* ferric titanate [Cmc2₁]: ML-r2SCANh clamped-ion dielectric permittivity ε(∞) 5.28
* Lu2IBr5 [Fdd2]: ML-r²SCAN electronic part of the relative permittivity at the r²SCAN level 3.25
* SnCuBaNaSe₄ [I4̄]: ML-r²SCAN electronic part of the relative permittivity at the r²SCAN level 6.75
* NaAcSe2 [R-3m]: ML-HSE06 clamped-ion dielectric permittivity ε(∞) 4.97
* lead pyrotantalate [Fd3̄m]: ML-r²SCAN clamped-ion dielectric permittivity ε(∞) 6.29
* Ni₂VO₄ [I4₁/a]: ML-PBEsol+U clamped-ion dielectric permittivity ε(∞) 7.33
* CaNi3O4 [Pm-3m]: ML-r²SCAN clamped-ion dielectric permittivity ε(∞) 6.15
* Ag2CdGeTeS3 [Cm]: ML-r²SCAN clamped-ion dielectric permittivity ε(∞) 7.75
* Nb₂ThBa₆Se₄O₉ [P1̄]: ML-r²SCAN electronic part of the relative permittivity at the r²SCAN level 5.03
* Cs2SbCuF6 [Fm-3m]: ML-HSE06 clamped-ion dielectric permittivity ε(∞) 3.18
* SnZn₂S₄ [I4̄2m]: ML-HSE06 clamped-ion dielectric permittivity ε(∞) 5.32
* Mo₄Zn₃TaBa₂O₁₄ [P2₁/c]: ML-HSE06 clamped-ion dielectric permittivity ε(∞) 5.40
* Ba₃GeS₅ [P6̄]: ML-HSE06 clamped-ion dielectric permittivity ε(∞) 4.73
* C₁₈H₁₂Cl₂N₂O [P1̄]: ML-r2SCAN+rVV10 and HSE06 clamped-ion dielectric permittivity ε(∞) 3.21
* GaAlCl₆ [C2]: ML-HSE06 clamped-ion dielectric permittivity ε(∞) 3.12
* NiDy₂RaO₅ [Immm]: ML-r2SCAN+U and HSE06 clamped-ion dielectric permittivity ε(∞) 4.15